Properties predicted by machine learning for known or invented materials (not calculations).

When the (112) surface of Gd10C4Cl17 in P-1 is calculated with ML-r2SCAN+rVV10, the ionization energy is 4.2 eV.
We ran ML-r²SCAN on a (011) slab of orthorhombic lithium metasilicate in Cmc2₁, orthorhombic and found that its ionization energy is 6.2 eV.